Estimated by a model fitted to DFT

Bi₂MgO₆(100)/ErAuSn(110) stack
functional: surrogate r2SCAN+rVV10
work of separation (WoS): 4.13 J m-2

P63/mmc GaS(0001) on P42/nmc HgI2(001)
functional: surrogate r2SCAN+rVV10
work of separation (WoS): 0.18 J m-2

LaRh₂(100)/LaPt₂(110) stack
functional: surrogate r2SCAN+rVV10
work of separation (WoS): 2.93 J m-2

P63/mmc Lu(0001) on P6/mmm YSi2(10-11)
functional: surrogate r2SCAN+rVV10
work of separation (WoS): 2.48 J m-2

Li₃N(112̄0)/GeSb₂Te₄(0001) stack
functional: surrogate r2SCAN+rVV10
work of separation (WoS): 0.89 J m-2

Ni₃P(100)/NiSi(001) stack
functional: surrogate r2SCAN+rVV10
work of separation (WoS): 3.37 J m-2

Hf(0001)/zircon-structured HfSiO₄(101) interface
functional: surrogate r2SCAN+rVV10
remark: this method failed a lab check: a work of adhesion's change between two substrates
interfacial cleavage energy: 1.97 J m-2

Cr₃Si(111)/K₃Sb(0001) stack
functional: surrogate r2SCAN+rVV10
remark: this method failed a lab check: work of separation
work of separation (WoS): 1.35 J m-2

Ru₅Si₃(010)/RuB₂(110) stack
functional: surrogate r2SCAN+rVV10
work of separation (WoS): 4.59 J m-2

Nb₃Au(111)/Ag(111) stack
functional: surrogate r2SCAN+rVV10
work of separation (WoS): 2.62 J m-2

NiSi(001)/CdCl₂(0001) stack
functional: surrogate r2SCAN+rVV10
remark: this method failed a lab check: work of separation
work of separation (WoS): 0.24 J m-2

Fe(110)/calcium hexaboride-structured YB₆(111) interface
functional: surrogate r2SCAN+rVV10
remark: this method has passed no lab check, and failed one on pairs that react
interfacial cleavage energy: 3.15 J m-2

Fm-3m Ag(110) on Fd-3m Fe3O4(100)
functional: surrogate r2SCAN+rVV10
work of separation (WoS): 1.27 J m-2

Ta₂Si(112)/BaAl₂O₄(0001) stack
functional: surrogate r2SCAN+rVV10
remark: this method failed a lab check: work of separation
work of separation (WoS): 2.12 J m-2

ThIr₅(101̄0)/Ca(111) stack
functional: surrogate r2SCAN+rVV10
work of separation (WoS): 3.33 J m-2

TaB(001)/Y₂BiO₂(103) stack
functional: surrogate r2SCAN+rVV10
work of separation (WoS): 2.01 J m-2

Ni(100)/Cu₆Sn₅(100) stack
functional: surrogate r2SCAN+rVV10
work of separation (WoS): 3.18 J m-2

Tl₂PtCl₆(110)/AlF₃(101̄4) stack
functional: surrogate r2SCAN+rVV10
work of separation (WoS): 0.61 J m-2

Pt₃Si(111̄)/hexagonal La(0001) stack
functional: surrogate r2SCAN+rVV10
work of separation (WoS): 3.84 J m-2

NiAl(110)/BaSnO₃(100) stack
functional: surrogate r2SCAN+rVV10
remark: this method failed a lab check: work of separation
work of separation (WoS): 2.1 J m-2

Pb(001)/orthorhombic perovskite-structured LaInO₃(010) interface
functional: surrogate r2SCAN+rVV10
remark: this method failed a lab check: a work of adhesion's change between two substrates
interfacial cleavage energy: 1.76 J m-2

Mo₃Si(110)/Co₂Si(100) stack
functional: surrogate r2SCAN+rVV10
work of separation (WoS): 5.46 J m-2

ThSe₂(101)/SrGa₂Te₄(010) stack
functional: surrogate r2SCAN+rVV10
work of separation (WoS): 0.39 J m-2

Ni(001) on WB(112) (α-MoB structure)
functional: surrogate r2SCAN+rVV10
remark: this method has passed no lab check, and failed one on pairs that react
interfacial cleavage energy: 4.72 J m-2

NdTe(100)/ZrN(100) stack
functional: surrogate r2SCAN+rVV10
work of separation (WoS): 1.21 J m-2

YPt₂(110)/Ti(0001) stack
functional: surrogate r2SCAN+rVV10
work of separation (WoS): 4.42 J m-2

VIr₃(100)/BaCu₂O₂(001) stack
functional: surrogate r2SCAN+rVV10
remark: this method failed a lab check: work of separation
work of separation (WoS): 2.06 J m-2

Mo₃Ga(100)/BaTiF₆(011̄2) stack
functional: surrogate r2SCAN+rVV10
remark: this method failed a lab check: work of separation
work of separation (WoS): 0.93 J m-2

P63/mcm Ti5Si3(10-10) on Im-3m Cr(110)
functional: surrogate r2SCAN+rVV10
work of separation (WoS): 4.16 J m-2

Mo₃Si(110)/Ta₂Se₃(101̄) stack
functional: surrogate r2SCAN+rVV10
work of separation (WoS): 2.13 J m-2

Pm-3m BaZrO3(110) on Pm-3m CsCl(110)
functional: surrogate r2SCAN+rVV10
work of separation (WoS): 0.81 J m-2

rhombohedral InSe(0001)/LiI(111) stack
functional: surrogate r2SCAN+rVV10
work of separation (WoS): 0.29 J m-2